{"compound": "In2CaS3", "space_group": "P21/m", "method": "ML-r2SCAN+rVV10 shifted to the HSE06 gap", "direct absorption edge (α = 1 μm⁻¹) [eV]": 2.23}
{"compound": "Ba2MgZnAs2F2", "space_group": "P-1", "method": "ML-r2SCAN shifted to the HSE06 gap", "direct optical absorption coefficient α at λ = 589 nm [per μm]": 0.2}
{"compound": "Mn2CoGa", "space_group": "I-4m2, No. 119", "method": "ML-r²SCAN", "αs (opaque sample) [%]": 45.3}
{"compound": "Ba2La2Te5", "space_group": "C2/m, No. 12", "method": "ML-r²SCAN", "estimated dE_g^dir/d ln V [eV]": 2.24}
{"compound": "Mg2MnIrO6", "space_group": "P2_13, No. 198", "method": "ML-r2SCAN+U and HSE06", "maximum longitudinal piezoelectric coefficient e33* [C/m2]": 0.39}
{"compound": "tetragonal BaSrTi2O6 (110) [perovskite (100)]/orthorhombic GeSe (100) interface", "method": "ML-r2SCAN+rVV10 with HSE06 band edges", "conduction band discontinuity ΔEc (positive if higher in BaSrTi2O6) [eV]": -0.43}
{"compound": "Ba2ZrAu3Bi4", "space_group": "P-4m2", "method": "ML-r2SCAN+rVV10", "product of resistivity and mean free path [×10⁻¹⁶ Ω m²]": 32.2}
{"compound": "CsBeCl3", "space_group": "P32", "method": "ML-r2SCAN+rVV10", "effective hole mass along the crystallographic c axis [m_0]": 8.6}
{"compound": "ZnP2", "space_group": "C2/c, No. 15", "method": "ML-r²SCAN", "phonon free energy Fph(1000 K) [meV per atom]": -290}
{"compound": "Mg2IrAg2", "space_group": "I4/mmm, No. 139", "method": "ML-r²SCAN", "universal elastic anisotropy index": 1.11}
{"compound": "Ba4RhPt", "space_group": "P2_1/c, No. 14", "method": "ML-r²SCAN", "resistivity × MFP along the best axis [×10⁻¹⁶ Ω m²]": 37.4}
{"compound": "LaRh4ZnIn2", "space_group": "P4/mmm", "method": "ML-r²SCAN", "small-sphere absorption in water over the 700–1350 nm range [μm²/μm³]": 4.56}
{"compound": "Sc20Bi3Sb6Pd3", "space_group": "Cc", "method": "ML-r²SCAN", "αs (opaque sample) [%]": 52.5}
{"compound": "Ca2Ir2GaAl", "space_group": "Ibam", "method": "ML-r²SCAN", "smallest eigenvalue of the unscreened plasma frequency tensor [eV]": 2.02}
{"compound": "NiMnP2O7", "space_group": "C2, No. 5", "system": "temperature: 300 K", "method": "ML-r2SCAN+U", "wavenumber below which vibrational modes carry 90% of the heat current [1/cm]": 345}
{"compound": "BiY3S6", "space_group": "P2_1/m, No. 11", "system": "temperature: 300 K", "method": "ML-r²SCAN", "phonon thermal diffusivity [mm²/s]": 0.77}